{"compound": "MgGeO3", "space_group": "#63", "system": "H_i center", "method": "ML-HSE06", "remark": "further charges may be stable", "transition level above valence band (+1/0) [eV]": 4.64}
{"compound": "Sr2HfSe4", "space_group": "#139", "method": "ML-r2SCAN and r2SCAN+rVV10", "static permittivity": 42.4}
{"compound": "Sr6Li2Si", "space_group": "Amm2", "method": "ML-r²SCAN", "energy of formation [eV per atom]": -0.08}
{"compound": "melt-quenched amorphous Bi0.49Te0.29Hf0.22Ox", "method": "ML-r2SCAN with HSE06's shift", "remark": "a learned potential made the glass; this method failed a lab check", "estimated Tauc gap [eV]": 3.52}
{"compound": "orthorhombic Sr2SnS4 (100)/rhombohedral NaRhO2 (10-11) junction", "method": "ML-r2SCAN+rVV10 with HSE06 band edges", "valence offset (film less substrate) [eV]": -0.93}
{"compound": "AlICl6", "space_group": "#4", "system": "Li_Al center", "method": "ML-HSE06", "remark": "further charges may be stable", "transition level above valence band (0/-1) [eV]": 1.13}
{"compound": "LaNiAl6", "space_group": "#123", "method": "ML-r²SCAN", "shear modulus [GPa]": 62}
{"compound": "melt-quenched amorphous Si0.54La0.31Y0.15Ox", "method": "ML-r2SCAN+rVV10", "remark": "a learned potential made the glass", "formation energy [eV/atom]": -3.40}
{"compound": "melt-quenched amorphous HfTaOx (Hf:Ta = 86:14)", "method": "ML-r2SCAN+rVV10", "remark": "a learned potential made the glass", "Young's modulus [GPa]": 145}
{"compound": "Lu6GeAs3S2", "space_group": "#12", "method": "ML-r²SCAN", "estimated band gap [eV]": 0.00}
{"compound": "Ni3B–GaN (000-1) interface", "method": "ML-r2SCAN with HSE06 band edges", "remark": "this method failed a lab check", "electron barrier [eV]": 0.70}
{"compound": "HfPt3–Ga2AsP (110) interface", "method": "ML-r2SCAN with HSE06 band edges", "remark": "this method failed a lab check", "electron barrier [eV]": 1.02}